# Predictions of a model fitted to DFT (not calculations)

compound, symmetry, theory, compression modulus [GPa]
YZr3SnC2N, "P-3m1, #164", ML-DFT-r2SCAN, 159
AlInCoSe2S2, "R3m, #160", ML-r2SCAN+rVV10, 46.1
MgAgAs, P-62m, ML-DFT-r2SCAN, 76
Ca2Rh4Mg3Ge, "P-4m2, #115", ML-DFT-r2SCAN, 88
BaAuPdCu, "R3m, #160", ML-r2SCAN+rVV10, 67
MoPdPt, Pmmm, ML-DFT-r2SCAN, 267
Li2V6Cr4CdGe9, "C2/m, #12", ML-DFT-r2SCAN, 94
C16H12O2S, P-1, ML-r2SCAN+rVV10, 12.0
Cu4HfO4, R-3m, ML-DFT-r2SCAN, 121
SrCdSn, "I4/mmm, #139", ML-r2SCAN+rVV10, 41.1
Rh4IrSn5, "P21/c, #14", ML-DFT-r2SCAN, 151
Lu2GeTe4, "R3m, #160", ML-r2SCAN+rVV10, 30.3
CaCoGa6, "P4/mmm, #123", ML-DFT-r2SCAN, 80
MgInCs2, "Fm-3m, #225", ML-DFT-r2SCAN, 11.5
Zn2La2MgTi3O12, P1, ML-DFT-r2SCAN, 171
RhC4O8N2Br, "P21/m, #11", ML-r2SCAN+rVV10, 18.5
Ta3AlCoSi7N11, "Cmmm, #65", ML-DFT-r2SCAN, 252
MgRh4In, F-43m, ML-DFT-r2SCAN, 177
Co2SeNa, "I-42d, #122", ML-DFT-r2SCAN, 53
In2Cu6Si3Sb2O18, P3, ML-DFT-r2SCAN, 88
PHfS2, Cmmm, ML-DFT-r2SCAN, 37.6
ZrTi2GeSi5, Cmcm, ML-DFT-r2SCAN, 136
CaAlScTiO6, "Pc, #7", ML-DFT-r2SCAN, 201
Al2WCN2, "R3m, #160", ML-DFT-PBEsol, 241